Predictions of a model fitted to DFT:

[ML-r2SCAN+rVV10 with HSE06 band edges] hexagonal GaN (11-20) deposited on Ca2AsI (0001): valence band step from Ca2AsI to GaN = -0.87 eV
[ML-r2SCAN+U] Sr2BiCr2TaO8 in Cmcm: hole eff. mass = 2.79 m_0